# Approximate values from a learned model for possibly hypothetical materials (not first-principles results)

ZrNi₂Si₂/c-BN (001) interface | ML-r2SCAN with HSE06 band edges (remark: this method failed a lab check) | electron barrier height: 2.94 eV
ZrSi₂ (001) (Cmcm)/La₂O₂S (0001) (P3̄m1) interface | ML-r2SCAN+rVV10 with HSE06 band edges (remark: this method failed a lab check) | electron barrier height: 1.17 eV
WS₂ (tungsten disulphide) (space group P6₃/mmc), Mo-on-W substitution (Mo_W) | an ML model of the study of a defect (r2SCAN+rVV10, against HSE06's band edges) (remark: further charges may be stable) | E_form (mid-gap Fermi level, growth conditions favoring the defect): -0.07 eV
(001)-oriented Be₂Ca₃Si₁₂ surface (space group I4̄2m) | ML-DFT (r2SCAN) | surface energy σ: 1.01 J m⁻²
monolayer Sb₂Te₃ in contact with Cu₃Au (111) | ML-r2SCAN+rVV10 with HSE06 band edges (remark: this method failed a lab check) | electron barrier height: -0.26 eV
Cu2CdGeTe2S2 (space group C2) | ML-r2SCAN+rVV10 | elastic shear modulus: 25.3 GPa
VPd₃/AlN (101̄0) interface | ML-r2SCAN with HSE06 band edges (remark: this method failed a lab check) | electron barrier height: 2.88 eV
aluminum containing dissolved tantalum at 800 kelvin | ML-DFT (r2SCAN) | free energy of grain boundary segregation: -0.31 eV